Approximate values: calculated results with some random noise added.

With approximate HSE06, the shift of the VBO and CBO (Al0.5Ga0.5As − GaAs) for bismuth substituted for arsenic at the interface of Al0.5Ga0.5As grown on GaAs(001) (sheet concentration of 1.56×10¹⁴ atoms/cm²) is about 0.0 eV.
The approximate HSE06 prediction for the shift of the VBO and CBO (InAs − GaSb) of N in place of Sb at the interface of InAs on GaSb(001) (1.33×10¹⁴ per cm²) is about 0.1 eV.
Q: What is the approximate HSE06 shift of the VBO and CBO (In0.5Al0.5As − InP) for Fe in place of Al or In at the interface of In0.5Al0.5As on InP(001) (1.43×10¹⁴ per cm²)? A: 0.0 eV.
The change in the band offsets of Si0.5Ge0.5 relative to Ge obtained with approximate r2SCAN for Pb in place of Ge or Si at the interface of Si0.5Ge0.5 on Ge(001) (1.55×10¹⁴ per cm²) (remark: the alloy is an ordered stand-in) is 0.0 eV.
Approximate r2SCAN predicts the change in the band offsets of Si0.5Ge0.5 relative to Si for the Si0.5Ge0.5/Si(111) heterojunction with C on an interfacial Ge or Si site (sheet concentration of 0.65×10¹⁴ atoms/cm²) (remark: the alloy is an ordered stand-in) to be about -0.02 eV.
[approximate r2SCAN] The change in the band offsets of GaAs relative to Ge for Sn_Ge at the GaAs/Ge(110) heterointerface (sheet concentration of 1.46×10¹⁴ atoms/cm²) is 0.03 eV.
For the shift of the VBO and CBO (In0.5Al0.5As − InP) of a substitutional B impurity (Al or In site) at the In0.5Al0.5As/InP(001) interface (sheet concentration of 1.43×10¹⁴ atoms/cm²), approximate r2SCAN yields -0.01 eV.
Approximate r2SCAN shift of the VBO and CBO (AlN − GaN) for a substitutional Fe impurity (Al or Ga site) at the AlN/GaN(0001) interface (sheet concentration of 2.85×10¹⁴ atoms/cm²): -0.09 eV.
Question: For a substitutional B impurity (Al or Ga site) at the Al0.25Ga0.75N/GaN(0001) interface (sheet concentration of 0.71×10¹⁴ atoms/cm²), what is the shift of the VBO and CBO (Al0.25Ga0.75N − GaN) in approximate r2SCAN? Answer: about 0.01 eV.
